# Output of a DFT surrogate for materials that may not exist (not first-principles results)

When a Cr dopant on an In site in Ag$_2$InAlSe$_4$ in I$\bar{4}$ is calculated with ML-DFT-HSE06 (remark: further charges may be stable), the transition level above valence band (0/-1) is 1.0 eV.
When a Mg dopant on an Al site in AlAs in F$\bar{4}$3m is calculated with ML-DFT-HSE06 (remark: further charges may be stable), the transition level above valence band (0/-1) is 0.1 eV.
We ran ML-r2SCAN with HSE06 band edges on a F dopant on an O site in NaErO$_2$ in C2/c (remark: further charges may be stable; 4f levels left out) and found that its transition level above valence band (0/-1) is 5.9 eV.
When a Mg dopant on an Al site in CaAlO(BO$_3$) in Ccc2 is calculated with ML-r2SCAN with HSE06 band edges (remark: further charges may be stable), the transition level above valence band (0/-1) is 2.2 eV.
When a Sn self-interstitial in SnAsO$_3$F in P2$_1$/c is calculated with ML-DD-RSH-CAM (remark: further charges may be stable), the transition level above valence band (0/-1) is 3.8 eV.
We ran ML-DD-RSH-CAM on a Ti dopant on an Al site in rock salt AlN (remark: further charges may be stable) and found that its transition level above valence band (0/-1) is 4.2 eV.
We ran ML-DFT-r2SCAN on a P dopant on a Si site in zircon-type HfSiO$_4$ (remark: further charges may be stable) and found that its transition level above valence band (0/-1) is 6.1 eV.
When C on N's site in SrNH in Pnma is calculated with ML-r2SCAN with HSE06 band edges (remark: further charges may be stable), the transition level above valence band (0/-1) is 1.6 eV.
We ran ML-DFT-HSE06 on Cl on O's site in AgScO2 in R-3m (remark: further charges may be stable) and found that its transition level above valence band (0/-1) is 3.2 eV.
When antisite Ag on the Ta sublattice in Ag$_3$TaS$_4$ in P$\bar{4}$3m is calculated with ML-r2SCAN+rVV10 with HSE06 band edges (remark: further charges may be stable), the transition level above valence band (0/-1) is 1.0 eV.
When N on O's site in YTaO4 in P2/c is calculated with ML-DFT-HSE06 (remark: further charges may be stable), the transition level above valence band (0/-1) is 2.0 eV.
We ran ML-r2SCAN+rVV10 with HSE06 band edges on the Al vacancy in Cu$_5$AlS$_4$ in Pccm (remark: further charges may be stable) and found that its transition level above valence band (0/-1) is 0.1 eV.